Rough figures, taken from calculations and perturbed at random

Fluorine substituting for oxygen paired with a hydrogen interstitial in θ-Al2O3 in C2/m was studied in approximate HSE06, where its energy of the 0/-2 transition above the valence band top equals 6.39 eV.
Within approximate HSE06, C on O's site next to Sr on Hf's site in monoclinic HfO2 is found to have a -2/-3 thermodynamic level (from VBM) of 3.87 eV.